formula & space group & functional & Δn \\
\hline
Ca2Sc2O5 & C2/m & ML-r2SCAN meta-GGA & 0.071 \\
V2S2O9 & Fdd2 & ML-r2SCAN meta-GGA & 0.098 \\